ML-r²SCAN+rVV10 gives K2NbBr2Cl4 (C2/m) an electron density-of-states effective mass of 3.0 m_0.